Estimated by a model fitted to DFT

Pd (100) grown on hexagonal Co (0001) by ML-estimated r²SCAN+rVV10 → work of separation 3.77 J/m²
P-3m1 Sb2Te(0001) on P-6m2 ZrTe(11-20) by ML-estimated r²SCAN+rVV10 → work of separation 0.88 J/m²
Im-3m Mo(110) on Pbcm TlF(100) by ML-estimated r²SCAN+rVV10 (remark: this method failed a lab check: work of separation) → work of separation 0.82 J/m²
YbHg (111) grown on Cu (110) by ML-estimated r²SCAN+rVV10 → work of separation 2.38 J/m²
NbSe3 (001) grown on Ta3B2 (100) by ML-estimated r²SCAN+rVV10 → work of separation 2.89 J/m²
V6C5 (0001) grown on HoTl (111) by ML-estimated r²SCAN+rVV10 → work of separation 3.52 J/m²
Ru(0001) on KBr(001) (rock salt structure) by ML-estimated r²SCAN+rVV10 (remark: this method failed a lab check: a work of adhesion's change between two substrates) → work of separation 0.59 J/m²
Bi (01-12) grown on IrGe (101) by ML-estimated r²SCAN+rVV10 → work of separation 1.72 J/m²